Predictions of a model fitted to DFT for known or invented materials (not first-principles results).

| Crystal | Method | Remark | Mass density (ρ) [g/cm³] |
|---|---|---|---|
| Zr55Ta36Fe9 glass | ML-r2SCAN | a learned potential made the glass | 9.8 |